This document contains no calculations or measurements, only machine-learned estimates of what each named method would give. Some random noise has been added.

Q: What is the ML-HSE06 association energy (energy released on pairing, with all species neutral) for the nearest-neighbour configuration of C on the As sublattice and Cd on the Ga sublattice in zinc-blende GaAs? A: 0.63 eV.
If ML-HSE06 is used for Zn substituting for La and Ru substituting for Al in adjacent positions in the rhombohedral LaAlO3 lattice (remark: all defects neutral), the resulting defect-defect binding energy is 0.78 eV.
The ML-HSE06 data give the complex binding energy (sum of the two neutral formation energies minus that of the neutral pair) for an extra W atom between lattice sites adjacent to a single S interstitial in HfO2 (Pca21) as 4.7 eV.
The ML-HSE06 pair binding energy (energy of the isolated neutral defects minus that of the neutral pair) for one S atom in place of a host O atom paired with Li on the Si sublattice at nearest-neighbour distance in Si2N2O (Cmc21) is 2.49 eV.
Question: For Te substituting for O and Hf at an interstitial site side by side in θ-Al2O3, what is the complex binding energy (sum of the two neutral formation energies minus that of the neutral pair) in ML-HSE06? Answer: about -0.8 eV.
The neutral-pair binding energy for the nearest-neighbour configuration of a vacancy left by a missing In atom and Nb substituting for In in InP (F-43m), according to ML-HSE06, is about 1.5 eV.
With ML-HSE06, the defect binding energy (pair and separate parts all uncharged, positive means bound) for one Si atom in place of a host Zn atom next to the Se vacancy in ZnSe is about 1.6 eV.
If ML-HSE06 is used for the Mo vacancy as a nearest neighbour of Sb occupying one Se site in monolayer MoSe2, the resulting neutral-pair binding energy is 1.52 eV.
Q: What is the ML-HSE06 neutral-pair binding energy (positive when the pair is more stable than its separate neutral parts) for the nearest-neighbour pair of Co at an interstitial site and an extra Cr atom between lattice sites in ZnTe (F-43m)? A: 2.1 eV.
The ML-HSE06 functional places the defect-pair binding energy for Ru occupying one Ti site adjacent to Cu on the Ti sublattice in rutile TiO2 (remark: all defects neutral) at about 1.0 eV.
When one Ag atom in place of a host Si atom next to substitutional As on the Si site in 3C-SiC is treated with ML-HSE06, the pair binding energy (energy of the isolated neutral defects minus that of the neutral pair) is about 1.41 eV.
Estimated neutral binding energy (referenced to the two isolated neutral defects, positive if pairing is favoured) for Zr at a site normally held by Hf with Ti at a site normally held by Si as its nearest neighbour in HfSiO4 (ML-HSE06): 0.7 eV.
Entry for interstitial Pt and one Au atom in an interstitial position side by side in anatase TiO2: ML-HSE06 pair binding strength (energy by which the neutral pair lies below its separate neutral constituents) = 1.7 eV.
Using ML-HSE06, we find that the binding energy (energy released when two neutral defects form a neutral pair) for a single Se atom replacing O in the first coordination shell of one Cl atom in an interstitial position in Ga2O3 (C2/m) is -0.3 eV.
With the ML-HSE06 functional, the pairing energy (isolated neutral defects minus neutral pair, positive if bound) for a single Pd interstitial with the Sr_In substitutional defect as its nearest neighbour in zinc-blende InP works out to 1.1 eV.
